Crystal	Theory	Electron barrier [eV]
Zr(0001) on BeO(10−10) (wurtzite structure)	ML-r2SCAN+rVV10 with HSE06 band edges	4.61
Ir(001)/β-NaFeO2-type MgSiN₂(100) interface	ML-r2SCAN+rVV10 with HSE06 band edges	3.47
Sb(0001)/Sr-terminated orthorhombic perovskite-type SrZrO₃(010) interface	ML-r2SCAN+rVV10 with HSE06 band edges	3.30
Zn(0001)/rhombohedral trifluoride-type AlF₃(01−12) interface	ML-r2SCAN+rVV10 with HSE06 band edges	1.48
Ni(111)/zircon-type YPO₄(100) interface	ML-r2SCAN+rVV10 with HSE06 band edges	3.74
Ta(110)/scheelite-type SrMoO₄(112) interface	ML-r2SCAN+rVV10 with HSE06 band edges	0.74
Nb(110) on LiYF4(101) (scheelite structure)	ML-r2SCAN+rVV10 with HSE06 band edges	3.39
Cu3Au(111) on Si3N4(0001) (α-silicon nitride structure)	ML-r2SCAN+rVV10 with HSE06 band edges	4.08
Sb(0001)/fluorite-type SrF₂(110) interface	ML-r2SCAN+rVV10 with HSE06 band edges	5.05
Pb(001)/antifluorite-type Na₂O(110) interface	ML-r2SCAN+rVV10 with HSE06 band edges	0.80
RuAl(110) on LaGaO3(120) (orthorhombic perovskite structure)	ML-r2SCAN+rVV10 with HSE06 band edges	2.30
Ce(111)/rutile-type MgF₂(100) interface	ML-r2SCAN+rVV10 with HSE06 band edges	1.87
Ni(001)/fluorite-type SrF₂(110) interface	ML-r2SCAN+rVV10 with HSE06 band edges	3.69
Pd(111)/Mg-terminated cubic perovskite-type KMgF₃(001) interface	ML-r2SCAN+rVV10 with HSE06 band edges	5.28
CuZn(110)/orthorhombic perovskite-type SrHfO₃(001) interface	ML-r2SCAN+rVV10 with HSE06 band edges	2.17
Pt(001)/orthorhombic perovskite-type NaTaO₃(120) interface	ML-r2SCAN+rVV10 with HSE06 band edges	1.01
Cd(0001)/orthorhombic perovskite-type SrHfO₃(001) interface	ML-r2SCAN+rVV10 with HSE06 band edges	2.02
Cu(111)/Si₃N₄(0001) (β-silicon nitride type) interface	ML-r2SCAN+rVV10 with HSE06 band edges	3.81
Au(001)/GeO₂(110) (rutile type) interface	ML-r2SCAN+rVV10 with HSE06 band edges	0.50
Ag(111)/fluorite-type CeO₂(111) interface	ML-r2SCAN+rVV10 with HSE06 band edges	0.84
Al(111)/litharge-type PbO(001) interface	ML-r2SCAN+rVV10 with HSE06 band edges	0.74
Fe(110)/wolframite-type MgWO₄(−111) interface	ML-r2SCAN+rVV10 with HSE06 band edges	0.85
CuZn(110)/B-type pentoxide-type Nb₂O₅(111) interface	ML-r2SCAN+rVV10 with HSE06 band edges	0.49
Ir(111) on Ga2O3(01−12) (corundum structure)	ML-r2SCAN+rVV10 with HSE06 band edges	1.70